1. Zr6Co2SnO2(100) surface (P2, no. 3): ML-DFT-r2SCAN surface energy 1.48 J/m2
2. a-Zr0.67Al0.33: ML-DFT-r2SCAN (remark: a learned potential made the glass) density 5.55 g/cm³
3. SrSiS3 (C2/m, no. 12), H_i: an ML model of the study of a defect (r²SCAN, against HSE06's band edges) (remark: further charges may be stable) defect's formation energy in mid-gap, under the growth that favours it 1.54 eV
4. Sr2Al2Se3S (C2, no. 5), La_Sr: ML-DD-RSH-CAM (remark: further charges may be stable) transition level above valence band (+1/0) 2.55 eV
5. CaCr3(BO3)4 (R32): ML-r²SCAN+U formation energy -2.59 eV/atom
6. orthorhombic LaInO3 (100)/tetragonal AlInP2 (001) [zincblende (100)]: ML-r²SCAN+rVV10 with HSE06 band edges valence offset (film less substrate) -2.14 eV
7. a-Ta0.65Lu0.35O2.15: ML-DFT-r2SCAN (remark: a learned potential made the glass) static dielectric constant 16.8
8. Rb2LiBiF6 (Fm-3m): ML-DFT-HSE06 predicted band gap 6.33 eV
9. La6NiSi2Te14 (P3, no. 143): ML-DFT-r2SCAN (remark: without LO-TO splitting) highest zone-center phonon 387 cm-1
10. a-Si0.75O0.15N0.1 (2.475 g/cm3): ML-r²SCAN+rVV10 (remark: a learned potential made the glass) formation energy -0.54 eV/atom
11. AgNiVO4 (R-3, no. 148): ML-DFT-HSE06 electronic permittivity 4.53
12. Mo2O2BrF5 (Cm, no. 8): ML-r²SCAN+U+rVV10 formation energy -2.16 eV/atom